Estimates only: a machine-learned model predicted what each named method would give, and no value below is a calculation or measurement. Some random noise has been added.

The ML-estimated r2SCAN dopant segregation energy (positive if the dopant prefers the semiconductor interior to every interface site) for an interface between Sr (fcc) and Si(110) containing Te on a host lattice site (remark: an idealized interface) is -4.7 eV.
The segregation energy (minimum dopant energy over interface sites minus its energy within the semiconductor) obtained with ML-estimated r2SCAN for Ta (bcc) on Ge(001) with an interstitial Cu atom at the interface (remark: an idealized interface) is about -1.3 eV.
Our ML-estimated HSE06 estimate of the binding energy (neutral pair relative to its separate neutral parts, positive if bound) for interstitial Na immediately neighbouring an extra Zr atom between lattice sites in Si3N4 (P63/m) is 1.0 eV.
For a film of Bi(0001) on calcium hexaboride-type YB6(111) with 6.1e14 H atoms per square centimetre at the interface (remark: not checked against measurements), the ML-estimated r2SCAN work of separation (relaxed separated slabs minus the joined interface, per unit area, with the impurity on its preferred side) is 0.07 J/m².
At the ML-estimated r2SCAN level, the relaxed work of adhesion for the W(110)/B-ended CuAl2-type Mo2B(001) interface with 13.1 atoms of P per square nanometre (remark: not checked against measurements) is about 1.61 J/m2.
Note on Sn(100) bonded to anti-anatase-type Mo2N(100) with 7.0e14 atoms/cm² of Cl in between (remark: not checked against measurements): interfacial work of separation (both surfaces relaxed, impurity retained by the one that binds it more strongly) with ML-estimated r2SCAN is 0.1 J/m2.
The ML-estimated r2SCAN number for the relaxed work of separation of an overlayer of Pd(111) on ZrO2(210) (polar orthorhombic hafnia structure) with F at 1/4 monolayer coverage at the buried interface (remark: not checked against measurements) is 0.9 J/m².
Turning to Sc2O3 (Ia-3) with a single Sc interstitial sitting right next to one C atom in place of a host O atom, the ML-estimated HSE06 binding energy (neutral pair relative to its separate neutral parts, positive if bound) amounts to 5.4 eV.
Property: attachment energy (one extra neutral interstitial joining a neutral cluster, positive if bound); system: the complex formed when the Cl_i defect joins a vacancy whose nearest neighbours include one Ge in Si (Fd-3m); ML-estimated HSE06 value: 4.1 eV.
Entry for the Te_O substitutional defect immediately neighbouring P at a site normally held by O in rutile GeO2 (remark: all defects neutral): ML-estimated HSE06 pairwise binding energy = 0.95 eV.
Density functional theory with ML-estimated HSE06 puts the pairing energy (isolated neutral defects minus neutral pair, positive if bound) for substitutional Nb on the Si site immediately neighbouring the Ru_i defect in SiGe (F-43m) at about 1.40 eV.
Within the ML-estimated HSE06 approximation, the attachment energy (one extra neutral interstitial joining a neutral cluster, positive if bound) for the vanadium interstitial bound to a cluster of two Mg substituted next to a vacancy in Ge takes the value 3.35 eV.
Note that the ML-estimated r2SCAN segregation energy (minimum dopant energy over interface sites minus its energy within the semiconductor) for interstitial Sc sitting between the Ir film and the Si(111) surface (remark: an idealized interface) is about -3.1 eV.
When the Pd(001)/Al2O3(11-20) (corundum structure) interface after the addition of 12.6 Mg atoms per square nanometre (remark: this method failed a lab check: a work of adhesion's change between two substrates) is treated with ML-estimated r2SCAN+rVV10, the work of adhesion (energy per area to part the interface into relaxed surfaces, leaving the impurity where the energy is lower) is 1.73 J/m2.
Within the ML-estimated HSE06 approximation, the overall cluster binding energy (all species neutral, positive when more stable than the fully separated parts) for a monovacancy with one P and three Te substituted in its first shell in Ge (Fd-3m) takes the value 8.29 eV.
Within the ML-estimated HSE06 approximation, the pair binding strength (energy by which the neutral pair lies below its separate neutral constituents) for a single Cd atom replacing Ge next to the Co_i defect in Ge (Fd-3m) takes the value 1.49 eV.
The value we adopt for the ML-estimated HSE06 binding energy (drop in energy from two distant neutral defects to one neutral pair) of the Ni_i defect and interstitial Zn side by side in Si (Fd-3m) is 0.6 eV.
